Output of a DFT surrogate for materials that may not exist:

Compound  Symmetry  System  Theory  Remark  Result
CuAu(101) on top of Hf-ended orthorhombic perovskite-type SrHfO$_{3}$(101)  -  -  ML-r2SCAN+rVV10 with HSE06 band edges  -  n-type SBH 2.90 eV
NaDyS2  R-3m  -  ML-hybrid DFT (HSE06)  -  high-frequency dielectric constant 4.67
BaRh$_{2}$Ga$_{2}$  I4/mmm  neutral missing Rh atom, Rh-rich chemical potentials  ML-DFT (r2SCAN)  -  formation energy E$_{f}$ 1.78 eV
NiSi$_{2}$–β-Ga$_{2}$O$_{3}$(001) interface  -  -  ML-DFT (r2SCAN)  -  interfacial energy 0.82 J/m^2
(010)-oriented H$_{2}$SeP surface  Pmn2$_{1}$  -  ML-r2SCAN+rVV10  -  ionisation energy 5.59 eV
rhombohedral Y₂Ir₃SmGe₄  R-3m, No. 166  -  ML-DFT (r2SCAN)  -  plasma frequency ω$_{p}$ 4.16 eV
Th7Mn2Ru2NiO2  Imm2  -  ML-DFT (r2SCAN)  -  shear modulus 38.6 GPa
(001)-oriented Ni$_{6}$InAl$_{5}$ surface  Pmmn  -  ML-RPBE  -  RPBE-calculated sulfur adsorption energy ΔE_S* -0.90 eV
SrGaSbS$_{5}$  C2/c  -  ML-DFT (r2SCAN)  -  static k value 19.8
a-Se$_{58}$Sb$_{17}$As$_{13}$Te$_{12}$  -  -  ML-r2SCAN with HSE06's shift  a learned potential made the glass; this method failed a lab check  estimated band gap energy by the Tauc method 1.14 eV
Cu$_{15}$Zr$_{4}$O$_{24}$  P$\bar{3}$m1  -  ML-r2SCAN+U  without LO-TO splitting  highest-frequency Γ mode without LO–TO splitting 713 1/cm
Ta2Mn3Al  P63/mmc  (10-10) surface  ML-r2SCAN+rVV10  -  work function 4.36 eV
(0001)-oriented ordered Ba$_{0.5}$Sr$_{0.5}$AuSb surface  P$\bar{3}$m1  -  ML-DFT (r2SCAN)  -  surface energy per unit area 0.78 J/m^2
GaP  F$\bar{4}$3m  Sn atom occupying a Ga lattice site  ML-hybrid DFT (HSE06)  further charges may be stable  (0/1+) thermodynamic transition level above the valence band edge 2.20 eV
Y$_{2}$MgSe$_{4}$  Fd$\bar{3}$m  F atom occupying a Se lattice site  ML-r2SCAN+rVV10 with HSE06 band edges  further charges may be stable  (0/1+) thermodynamic transition level above the valence band edge 2.14 eV
ordered Ba$_{0.5}$Ca$_{1.5}$Ge  Pmc2$_{1}$  Ba interstitial  ML-hybrid DFT (HSE06)  further charges may be stable  (0/1+) thermodynamic transition level above the valence band edge 0.71 eV